# Neural-network predictions for materials that may not exist (not first-principles results)

| crystal | space group | case | functional | remark | result |
|---|---|---|---|---|---|
| Mg2Mn4B2PbSe10 | P-1, no. 2 | - | ML-r2SCAN+rVV10 | without LO-TO splitting | highest zone-center phonon 687 cm⁻¹ |
| ZnIn4Ga2Te8 | P-3m1, no. 164 | - | ML-r2SCAN | - | electronic permittivity by r2SCAN 9 |
| AlBWS2O2 | R-3m, no. 166 | (10-14) slab, from the bulk band edges | ML-HSE06 | - | ionization energy 5.7 eV |
| Cr6Al2Sn | Pmc2_1, no. 26 | (010) slab | ML-PBEsol | - | work function 4.6 eV |
| Sc16Ge15MoO56 | R-3m, no. 166 | - | ML-r2SCAN | - | estimated band gap 1.0 eV |
| Hf2Co2SbAs | I-42d, no. 122 | (211) slab, from the bulk band edges | ML-HSE06 | - | ionization energy 4.5 eV |
| Ba2ScNbO6 | Fm-3m, no. 225 | - | ML-r2SCAN+rVV10 | - | bulk modulus 165 GPa |
| Ba3CdO4 | P-4, no. 81 | substitutional tin impurity at the cadmium site (Sn_Cd) | ML-DD-RSH-CAM | further charges may be stable | transition level above valence band (+1/0) 3.6 eV |
| BiLuO3/PbZr0.5Hf0.5O3 interface, coherently strained to (001)-oriented SrHf0.75Ti0.25O3 | - | - | an ML model of a dielectric-dependent hybrid + spin-orbit coupling | this method failed a lab check | electron barrier from the first layer into the second -0.5 eV |
| bilayer CuNiS4 | - | - | ML-r2SCAN+rVV10 | this method failed a lab check | work of separation 0.56 J/m² |
| Ag2GaBSe4 | I-4, no. 82 | temperature: 300 | ML-r2SCAN | - | mean lattice thermal conductivity with one isotope of each element at 300 K by the Boltzmann equation in r2SCAN 0.6 W/(m K) |
| CuZn(110) on NaTaO3(120) (orthorhombic perovskite structure) | - | - | ML-r2SCAN+rVV10 with HSE06 band edges | - | electron barrier 0.1 eV |
| Pr3NbO7 | Cmcm | - | ML-r2SCAN | - | bulk modulus 142 GPa |
| niobium(110)–niobium pentoxide (110) interface | - | - | ML-r2SCAN+rVV10 with HSE06 band edges | - | electron barrier 0.3 eV |
| Y18Ta3In3Si2Pt6 | P3, no. 143 | (02-21) slab | ML-r2SCAN | - | work function 3.2 eV |
| P6_3mc aluminum nitride (10-10)/Pmn2_1 AgCd2GaS4(110) heterointerface | - | - | ML-r2SCAN+rVV10 with HSE06 band edges | - | valence offset (film less substrate) -1.0 eV |
| Ti37S40 | P-6m2, no. 187 | - | ML-r2SCAN | - | formation energy -1.6 eV per atom |
| Zr5Sn2C3 | R-3m | (0001) surface | ML-r2SCAN | - | adsorption energy of O by r2SCAN -3.6 eV |
| Al2(HPO3)F2 | Pnma | - | ML-HSE06 | - | electronic permittivity 2.5 |
| amorphous As24Sb51Se25 | - | - | ML-r2SCAN with HSE06's shift | a learned potential made the glass; this method failed a lab check | estimated Tauc gap 0.4 eV |
| Si2O3Ag2 | P6mm, no. 183 | (10-11) slab | ML-r2SCAN | - | surface energy 0.7 J/m² |
| NiTiTaO6 | P42nm | - | ML-HSE06 | - | estimated band gap 1.9 eV |
| amorphous Ni48Fe29B23 | - | - | ML-r2SCAN | a learned potential made the glass | formation energy 0.0 eV/atom |
| HgAlAsSe | R3m | - | ML-r2SCAN | - | electronic permittivity by r2SCAN 10 |